Approximate values: calculated results with some random noise added.

The approximate HSE06 + spin-orbit coupling number for the valence-band offset (ZnSe minus Zn<sub>0.3125</sub>Mg<sub>0.6875</sub>Se) of ZnSe/Zn0.3125Mg0.6875Se on GaAs(110) is 0.3 eV.
Method: approximate HSE06 + spin-orbit coupling; property: valence-band offset (Ge minus Al<sub>0.6875</sub>Ga<sub>0.3125</sub>P<sub>0.875</sub>Sb<sub>0.125</sub>); structure: Ge/Al<sub>0.6875</sub>Ga<sub>0.3125</sub>P<sub>0.875</sub>Sb<sub>0.125</sub> on a (110) Ge substrate; value: about 1.3 eV.
If you need the valence-band offset (InAs minus AlAs<sub>0.1875</sub>Sb<sub>0.8125</sub>) for InAs/AlAs<sub>0.1875</sub>Sb<sub>0.8125</sub> on a (110) InAs substrate, approximate HSE06 + spin-orbit coupling gives -0.2 eV.
Density functional theory with approximate HSE06 + spin-orbit coupling puts the valence-band offset (GaAs<sub>0.875</sub>P<sub>0.125</sub> minus GaAs<sub>0.5</sub>P<sub>0.5</sub>) for GaAs<sub>0.875</sub>P<sub>0.125</sub>/GaAs<sub>0.5</sub>P<sub>0.5</sub> on a (001) GaAs substrate at -0.09 eV.
With the approximate HSE06 + spin-orbit coupling functional, the valence-band offset (GaSb minus Al<sub>0.875</sub>Ga<sub>0.125</sub>As<sub>0.5</sub>Sb<sub>0.5</sub>) for GaSb/Al<sub>0.875</sub>Ga<sub>0.125</sub>As<sub>0.5</sub>Sb<sub>0.5</sub> on a (001) GaSb substrate works out to 0.55 eV.
[approximate HSE06 + spin-orbit coupling] The valence-band offset (Cd<sub>0.1875</sub>Mg<sub>0.8125</sub>Se minus CdS) for Cd<sub>0.1875</sub>Mg<sub>0.8125</sub>Se/CdS on a (001) InP substrate is about 0.02 eV.
We consider ZnO/Mg<sub>0.1875</sub>Zn<sub>0.8125</sub>O on a (10−10) ZnO substrate (remark: this method failed a lab check: barrier for holes), for which the approximate HSE06 + spin-orbit coupling valence-band offset (ZnO minus Mg<sub>0.1875</sub>Zn<sub>0.8125</sub>O) is about 0.0 eV.
System: In0.375Ga0.625As0.1875Sb0.8125/InAs0.625P0.0625Sb0.3125 on InAs(001); functional: approximate HSE06 + spin-orbit coupling; valence-band offset (In<sub>0.375</sub>Ga<sub>0.625</sub>As<sub>0.1875</sub>Sb<sub>0.8125</sub> minus InAs<sub>0.625</sub>P<sub>0.0625</sub>Sb<sub>0.3125</sub>): about 0.14 eV.
Approximate HSE06 + spin-orbit coupling | In<sub>0.875</sub>Ga<sub>0.125</sub>P<sub>0.4375</sub>Sb<sub>0.5625</sub>/InP<sub>0.75</sub>Sb<sub>0.25</sub> on a (001) GaSb substrate | valence-band offset (In<sub>0.875</sub>Ga<sub>0.125</sub>P<sub>0.4375</sub>Sb<sub>0.5625</sub> minus InP<sub>0.75</sub>Sb<sub>0.25</sub>) | about 0.07 eV
Density functional theory with approximate dielectric-dependent hybrid + spin-orbit coupling puts the valence-band offset (β-Al<sub>1.25</sub>In<sub>0.5</sub>Ga<sub>0.25</sub>O<sub>3</sub> minus β-Al<sub>0.75</sub>Ga<sub>1.25</sub>O<sub>3</sub>) for β-Al1.25In0.5Ga0.25O3/β-Al0.75Ga1.25O3 on β-Al0.75Ga1.25O3(001) (remark: this method failed a lab check: barrier for holes) at 0.0 eV.
